Within ML-r2SCAN+rVV10, non-crystalline In₀.₄₄Ga₀.₄₅Zn₀.₁₁O₁.₄₅ (remark: a learned potential made the glass) is found to have a formation energy relative to the pure elements of -1.86 eV per atom.
Within ML-r2SCAN with HSE06's shift, non-crystalline Al₀.₃₉Hf₀.₃₆Si₀.₂₅O₁.₈₀₅ (remark: a learned potential made the glass; this method failed a lab check) is found to have an estimated Eg (Tauc) of 5.95 eV.
a tetragonal NbAs(103)/hexagonal Cr₂AlC(0001) junction was studied in ML-r2SCAN+rVV10 (remark: this method failed a lab check), where its work of separation per unit area equals 3.89 J/m2.
Within ML-DFT (r2SCAN), non-crystalline Ge₀.₆₆Te₀.₂₂S₀.₁₂ (remark: a learned potential made the glass) is found to have a static dielectric constant ε0 of 26.0.
Within ML-DFT (r2SCAN), a neutral vacant nitrogen site (Va(N)) in AlSc₂V₂N₃ (P4/mmm) (N-rich) is found to have an E_form of 3.38 eV.
SrTeF (Cmce) was studied in ML-DFT (r2SCAN), where its static dielectric constant equals 12.8.
Within ML-DFT (r2SCAN), Pd₃Ca on an a-SiO₂ substrate (remark: a learned potential made the glass) is found to have a work of separation W_sep without relaxation of 1.36 J/m2.
BaLaMnSe4 (Cmcm) was studied in ML-r2SCAN+rVV10, where its incompressibility equals 55 GPa.
Ho5Te (P4/mmm) was studied in ML-DFT (r2SCAN), where its incompressibility equals 50.8 GPa.
Within ML-DFT (r2SCAN), a (011̄2) slab of Ag₈SbAl₇O₁₆ (R3̄m) is found to have a surface energy σ of 0.82 J/m2.
Within ML-r2SCAN+rVV10, Sn₂Ge₁₀Te₃P₁₂ (P3m1) is found to have a modulus of rigidity of 25.2 GPa.
Within ML-PBEsol+SOC, Fe4Co (Fmmm) is found to have an electron-phonon resistivity at 300 K of 5.8 micro-ohm cm.
Within ML-r2SCAN+rVV10, CaHfS₂O₈ (C222₁) (remark: without LO-TO splitting) is found to have a highest optical phonon frequency at Γ of 1210 1/cm.
amorphous Ge10Si4S60Te26 was studied in ML-hybrid DFT (HSE06) (remark: a learned potential made the glass), where its estimated electronic gap not counting tail states equals 2.06 eV.
Ba₅InSi₆ (P4₃32) was studied in ML-r2SCAN, quasi-harmonic to first order, where its direction-averaged linear expansion coefficient αL(300 K) computed with the r2SCAN functional equals 13.1 ppm/°C.
Within ML-DFT (r2SCAN), Tl12ZnCd10F34 (Pnc2) is found to have an electronic contribution to the dielectric constant of 3.15.
Within ML-DFT (r2SCAN), MgSc2V9 (R-3m) is found to have a plasma frequency ωp of 2.15 eV.
Within ML-DFT (r2SCAN), Ga2ScHoO6 (I4/m) (remark: 4f levels left out) is found to have an estimated band-gap energy of 3.94 eV.
amorphous Al0.8Ga0.2O0.91N0.39 on 4H-SiC was studied in ML-r2SCAN with hybrid band edges (remark: a learned potential made the glass; this method failed a lab check), where its conduction-band offset ΔEc (insulator relative to the semiconductor) equals 0.09 eV.
S on As's site in Sr3Bi2As4 (C2/c) (in the growth that favours it most) was studied in ML-r2SCAN+rVV10 with HSE06 band edges (remark: further charges may be stable), where its formation energy (EF = Eg/2) equals 1.05 eV.
Interstitial Hf in Sr2MgHfS5 (Cmc21) (in the growth that favours it most) was studied in ML-r2SCAN with HSE06 band edges (remark: further charges may be stable), where its formation energy (EF = Eg/2) equals -0.64 eV.
Within an ML model of a learned potential, non-crystalline Ge₀.₅As₀.₁₉S₀.₃₁ is found to have a mass density (ρ) of 4.11 g cm⁻³.
Within ML-HSE06+SOC, InₓAl₁₋ₓAs (x = 0.0625)/InₓGa₁₋ₓP (x = 0.0625) grown on Al₀.₅₆₂₅Ga₀.₄₃₇₅P(001) (remark: this method failed a lab check) is found to have a band offset CBM(second layer) − CBM(first layer) of 0.47 eV.
Within ML-DFT (r2SCAN), a (100) slab of BaP₂O₈ (C2/m) is found to have a surface energy σ of 0.18 J/m2.